{"compound": "Hg2Na3KBr8", "space_group": "P-1, no. 2", "method": "ML-DD-r²SCANH with spin-orbit coupling", "bandgap difference (lowest direct − fundamental, DD-r2SCANH) [eV]": 0.000}